Properties predicted by machine learning (not calculations)

1. NiFe$_{2}$(P$_{2}$O$_{7}$)$_{2}$ (Fmm2): ML-HSE06 ion-clamped dielectric constant 3.10
2. Be2Cd2SeS3 (Pmc21): ML-HSE06 ion-clamped dielectric constant 5.29
3. LiGaS$_{2}$ (Pna2$_{1}$): ML-r2SCAN ion-clamped dielectric constant 4.52
4. Ca6Sr20MnO26 (I4mm): ML-r2SCAN electronic dielectric permittivity ε$_{el}$ (r2SCAN meta-GGA) 3.61
5. Mg$_{4}$Al$_{11}$Sn$_{4}$BN$_{20}$ (P1): ML-r2SCAN ion-clamped dielectric constant 4.72
6. CuMg2(PO4)2 (P-1): ML-HSE06 ion-clamped dielectric constant 2.72
7. Y2SiO5 (C2/c): ML-HSE06 ion-clamped dielectric constant 3.13
8. Cs$_{2}$CaV$_{2}$O$_{7}$ (P$\bar{1}$): ML-HSE06 ion-clamped dielectric constant 2.88
9. Sr$_{3}$AlAu$_{2}$N$_{13}$ (C2/c): ML-r2SCAN ion-clamped dielectric constant 4.90
10. HgSbO$_{3}$ (P$\bar{1}$): ML-r2SCAN electronic dielectric permittivity ε$_{el}$ (r2SCAN meta-GGA) 4.81
11. Ba5Mn3O12F (P63/m): ML-HSE06 ion-clamped dielectric constant 3.32
12. ordered Ti$_{0.75}$Hf$_{0.25}$O$_{2}$ (P$\bar{4}$3m): ML-r2SCAN electronic dielectric permittivity ε$_{el}$ (r2SCAN meta-GGA) 6.37
13. VMoO$_{5}$ (Cm): ML-HSE06 ion-clamped dielectric constant 5.50
14. TiCu4Po4 (P-43m): ML-r2SCAN electronic dielectric permittivity ε$_{el}$ (r2SCAN meta-GGA) 13.6
15. Hf2ON2 (Ibca): ML-HSE06 ion-clamped dielectric constant 5.90
16. Ba$_{2}$Bi$_{2}$O$_{7}$ (Imma): ML-HSE06 ion-clamped dielectric constant 4.65
17. PtSnS (R3): ML-r2SCAN and r2SCAN+rVV10 ion-clamped dielectric constant 18.8
18. CoAsTe (Pbca): ML-HSE06 ion-clamped dielectric constant 20.2
19. Sr$_{4}$La$_{6}$O$_{12}$Se (P$\bar{3}$m1): ML-r2SCAN ion-clamped dielectric constant 4.12
20. ordered Ba$_{1.75}$Ca$_{0.25}$ZrO$_{4}$ (P$\bar{1}$): ML-r2SCAN electronic dielectric permittivity ε$_{el}$ (r2SCAN meta-GGA) 4.15
21. Tl2UGeS4 (P2/m): ML-r2SCAN and r2SCAN+rVV10 ion-clamped dielectric constant 9.3
22. Ba$_{3}$CrGeS$_{7}$ (P6$_{3}$): ML-r2SCAN and HSE06 ion-clamped dielectric constant 5.35
23. K$_{2}$Al$_{2}$(SO$_{3}$)Cl$_{4}$ (P2$_{1}$/m): ML-HSE06 ion-clamped dielectric constant 2.36
24. HfSiSn$_{2}$Ge$_{4}$O$_{14}$ (P$\bar{1}$): ML-r2SCAN electronic dielectric permittivity ε$_{el}$ (r2SCAN meta-GGA) 3.75